Estimated by a model fitted to DFT

orthorhombic Ru2Si(010) on trigonal Se(10-10)
functional: ML-r2SCAN+rVV10
remark: this method failed a lab check: work of separation
separation work: 2.31 J m-2

cubic NdCd(110) on trigonal Rb2PtC2(10-10)
functional: ML-r2SCAN+rVV10
remark: this method failed a lab check: work of separation
separation work: 0.65 J m-2

cubic Nb(110) on hexagonal NbGe2(10-10)
functional: ML-r2SCAN+rVV10
separation work: 3.69 J m-2

Pm-3n V3Sn(100) on R-3c Al2O3(01-12)
functional: ML-r2SCAN+rVV10
remark: this method failed a lab check: work of separation
separation work: 2.17 J m-2

hexagonal Re(0001) on tetragonal RbAlF4(100)
functional: ML-r2SCAN+rVV10
remark: this method failed a lab check: work of separation
separation work: 0.44 J m-2

cubic LaS(100) on orthorhombic OsP2(101)
functional: ML-r2SCAN+rVV10
remark: this method failed a lab check: work of separation
separation work: 2.32 J m-2

cubic MnS(100) on cubic ScNiBi(110)
functional: ML-r2SCAN+rVV10
separation work: 1.09 J m-2

orthorhombic As2SO6(001) on trigonal BaZnO2(10-10)
functional: ML-r2SCAN+rVV10
separation work: 0.53 J m-2

Pm-3m Ni3Ge(111) on Pm-3m YAg(111)
functional: ML-r2SCAN+rVV10
separation work: 3 J m-2

rhombohedral BiI3(0001) on orthorhombic Cu2HgSiS4(010)
functional: ML-r2SCAN+rVV10
separation work: 0.23 J m-2

Pbcm TlF(100) on P-3m1 CaMg2As2(0001)
functional: ML-r2SCAN+rVV10
separation work: 0.56 J m-2

tetragonal CoSn2(101) on trigonal Ti3O(10-11)
functional: ML-r2SCAN+rVV10
separation work: 3.38 J m-2

Pmmn Cu3Al(021) on Pnma Ru2Si(001)
functional: ML-r2SCAN+rVV10
separation work: 4.02 J m-2

Pm-3m Ni3Si(110) on Fm-3m Rb2O(111)
functional: ML-r2SCAN+rVV10
remark: this method failed a lab check: work of separation
separation work: 0.65 J m-2

Im-3m Li(110) on Pm-3m ErMg(100)
functional: ML-r2SCAN+rVV10
separation work: 1.43 J m-2

cubic MgCu2(111) on tetragonal CoPt(001)
functional: ML-r2SCAN+rVV10
separation work: 3.53 J m-2

orthorhombic HfTe5(010) on tetragonal MoSi2(110)
functional: ML-r2SCAN+rVV10
separation work: 0.9 J m-2

tetragonal YB4(100) on hexagonal Zr5Si3(0001)
functional: ML-r2SCAN+rVV10
separation work: 3.85 J m-2

orthorhombic LaLuO3(001) on hexagonal SrP(10-10)
functional: ML-r2SCAN+rVV10
separation work: 1.26 J m-2

I4/mmm Gd2BiO2(101) on P63/mmc Sr(0001)
functional: ML-r2SCAN+rVV10
separation work: 1.57 J m-2

orthorhombic Nb2C(011) on orthorhombic Sr3P4(110)
functional: ML-r2SCAN+rVV10
remark: this method failed a lab check: work of separation
separation work: 2.15 J m-2

cubic ThGe(100) on tetragonal InGaAs2(100) [zincblende (110)]
functional: ML-r2SCAN+rVV10
remark: this method failed a lab check: work of separation
separation work: 1.13 J m-2

Fm-3m Co2FeAl(111) on P63/m Nb3S4(10-10)
functional: ML-r2SCAN+rVV10
separation work: 2.45 J m-2

tetragonal TaMoN(001) on tetragonal Cs2HgO2(101)
functional: ML-r2SCAN+rVV10
remark: this method failed a lab check: work of separation
separation work: 0.71 J m-2